titanium digermanide (010) [Fddd] on top of barium fluoride (111) [Fm-3m] / ML-r2SCAN+rVV10 with HSE06 band edges (remark: this method failed a lab check) / barrier height Φ_Bp 5.86 eV
platinum manganese (110) [P4/mmm] on top of zirconia (111) [Fm-3m] / ML-r2SCAN+rVV10 with HSE06 band edges (remark: this method failed a lab check) / barrier height Φ_Bp 3.46 eV
LiPd (10-11) [P-6m2] on top of MgTe2O5 (010) [Pbcn] / ML-r2SCAN+rVV10 with HSE06 band edges (remark: this method failed a lab check) / barrier height Φ_Bp 2.00 eV
Fm-3m Cu(111) on P63/mmc Zr2N2S(0001) / ML-r2SCAN+rVV10 with HSE06 band edges (remark: this method failed a lab check) / barrier height Φ_Bp 1.50 eV
dinickel boride (101) [I4/mcm] on top of scandium tantalate (010) [P2/c] / ML-r2SCAN+rVV10 with HSE06 band edges (remark: this method failed a lab check) / barrier height Φ_Bp 4.12 eV
HfRu (110) [Pm-3m] on top of silver(III) oxide (010) [Fdd2] / ML-r2SCAN+rVV10 with HSE06 band edges (remark: this method failed a lab check) / barrier height Φ_Bp 1.43 eV
Fm-3m Rh(100) on R-3m BaCN2(01-12) / ML-r2SCAN+rVV10 with HSE06 band edges (remark: this method failed a lab check) / barrier height Φ_Bp 2.18 eV
praseodymium dihydride (111) [Fm-3m] on top of lead zirconate (001) [Pbam] / ML-r2SCAN+rVV10 with HSE06 band edges (remark: this method failed a lab check; 4f levels left out) / barrier height Φ_Bp 3.52 eV